Machine-learning estimates, not calculations

P-31c Ti3O(0001) on F-43m CdSe(111)A
functional: surrogate r2SCAN+rVV10
remark: this method failed a lab check: work of separation
work of separation: 2.5 J/m²

R-3m PtCoO2(0001) on P63/mmc AuSn(10-11)
functional: surrogate r2SCAN+rVV10
work of separation: 3.8 J/m²

P63/mmc Ru2B3(10-12) on P42/mnm SnO2(101)
functional: surrogate r2SCAN+rVV10
remark: this method failed a lab check: work of separation
work of separation: 2.7 J/m²

La₃TaO₇ (110) with a Pt (110) overlayer
functional: surrogate r2SCAN+rVV10
remark: this method failed a lab check: work of separation
work of separation: 1.6 J/m²

CuPd (110) in contact with VN (110)
functional: surrogate r2SCAN+rVV10
remark: this method has passed no lab check, and failed one on pairs that react
work of separation: 3.1 J/m²

CsICl₂ (011̄2) with a BaPbO₃ (110) overlayer
functional: surrogate r2SCAN+rVV10
work of separation: 0.3 J/m²

Os (0001) in contact with TiSi-terminated Ti₅Si₃ (0001)
functional: surrogate r2SCAN+rVV10
remark: this method has passed no lab check, and failed one on pairs that react
work of separation: 5.3 J/m²

Pd (111) in contact with YTaO₄ (1̄11)
functional: surrogate r2SCAN+rVV10
remark: this method failed a lab check: a work of adhesion's change between two substrates
work of separation: 1.1 J/m²